Pd6Al (R-3m), neutral Pd vacancy, Pd-rich by ML-r2SCAN+rVV10 => E_form 1.19 eV